C16H13BrO2S (P-1) | ML-r2SCAN+rVV10 | hole mass: 8.6 m_e
orthorhombic Fr15K2Rb3Au10O5 (Immm) | ML-r²SCAN | predicted band gap: 1.03 eV
orthorhombic Rh3Ni4P4 (Immm) | ML-r²SCAN | plasma frequency: 3.25 eV
amorphous P53Y23B17Al7 oxide | ML-r2SCAN+rVV10 (remark: a learned potential made the glass) | formation energy: -2.87 eV/atom
rhombohedral ReSiTePd (R-3m) | ML-PBEsol + spin-orbit coupling | phonon-limited resistivity at 300 K: 49 μΩ cm
Sc3NiP3O13 (Ibam) | ML-r²SCAN | formation energy: -2.92 eV per atom
orthorhombic Sr(VO)2(TaO4)2 (Fdd2) | ML-r2SCAN+U and HSE06 | electronic permittivity: 4.70
Nb3Ga8Al (R3m), (0001) surface | ML-r²SCAN | adsorption energy of O by r2SCAN: -0.73 eV
Ni3Cd/a-Al2O3 gate stack, with 4.5 interfacial O atoms per nm² | ML-r²SCAN (remark: a learned potential made the glass; this method failed a lab check) | effective work function: 5.15 eV
monoclinic BaLa2SnTe2(010) surface (C2/c) | ML-r2SCAN+rVV10 | surface energy: 0.63 J/m²
La (P63/mmc), dilute Fe solute | ML-r²SCAN | heat of solution from its element: 1.13 eV
monoclinic Cs2BaNpSe4 (P2/m) | ML-r2SCAN+rVV10 | predicted band gap: 0.91 eV
orthorhombic LiCd2InSe2S2(110) surface (Pmc2_1) | ML-r2SCAN+rVV10 | surface energy: 0.47 J/m²
AgBiCr2O8 (P-3m1), Bi and Ag on each other's sites, charge: 0 | ML-r²SCAN | energy to exchange two nearby atoms: 1.22 eV
tetragonal Sr7YAl12Ge4 (P4/nmm) | ML-r²SCAN | formation energy: -0.42 eV per atom
monolayer PbI2 on Mo(110) | ML-r2SCAN+rVV10 with HSE06 band edges (remark: this method failed a lab check) | electron barrier: 1.05 eV
monoclinic Ca2VO4F (C2) | ML-HSE06 | predicted band gap: 5.24 eV
SrAu2GeSe4 (I222), at 300 K | ML-r2SCAN+rVV10 | isotopically pure lattice thermal conductivity: 0.80 W/(m K)
amorphous SiO2–HfO2 dielectric stack incorporating a layer of Po–Ti–O with cation fractions of 50% Po and 50% Ti | ML-r²SCAN (remark: a learned potential made the glass; this method failed a lab check; the HfO2 is largely crystalline) | threshold shift: -0.741 V
tetragonal Au2CdO4 (I4_1/amd), for T = 300 K | ML-r²SCAN | isotopically pure lattice thermal conductivity: 9.8 W/(m K)
La0.5Y0.5InO3/KNbO3 interface on a (001) LaScO3 substrate | an ML model of a dielectric-dependent hybrid + spin-orbit coupling (remark: this method failed a lab check) | electron barrier from the first layer into the second: -1.87 eV
orthorhombic BaLuCuSe3 (Cmcm) | ML-HSE06 | electronic permittivity: 6.37
tetragonal La2AlMo4Ga3(112) surface (P-4m2) | ML-r²SCAN | work function: 3.74 eV
Al2Te2S (Cmc21) | ML-r²SCAN | hole mass: 0.97 m_e